Provenance: each value below was estimated by a machine-learned model emulating the named method, and none was calculated or measured. Some random noise has been added.

Within the ML-estimated HSE06 approximation, the pair stabilization energy (energy saved by combining two neutral defects into a neutral complex) for Co occupying one Ge site adjacent to one Cu atom in an interstitial position in SiGe, ordered as zinc blende (the real alloy is random) takes the value about 1.61 eV.
The table lists the ML-estimated HSE06 trap binding energy (last interstitial only, all species neutral, positive if trapped) for the defect in germanium made by adding a single Ag interstitial to the Zn4V complex as 2.76 eV.
The ML-estimated HSE06 result for the defect-defect binding energy of Cl at an interstitial site in the first coordination shell of interstitial Cl in Ge (Fd-3m) (remark: all defects neutral) is 0.0 eV.
[ML-estimated HSE06] The capture energy (drop in energy on adding one neutral interstitial to the neutral cluster) for a single Hf interstitial trapped by a cluster of two S substituted next to a vacancy in Ge is about 3.3 eV.
If ML-estimated HSE06 is used for substitutional Co on the Si site and substitutional Au on the Si site side by side in Si, the resulting pair binding strength (energy by which the neutral pair lies below its separate neutral constituents) is 0.30 eV.
For an extra Au atom between lattice sites trapped by a vacancy whose nearest neighbours include two Zn in silicon, ML-estimated HSE06 gives the trapping energy (energy released when the neutral cluster binds one more neutral interstitial) as 4.8 eV.
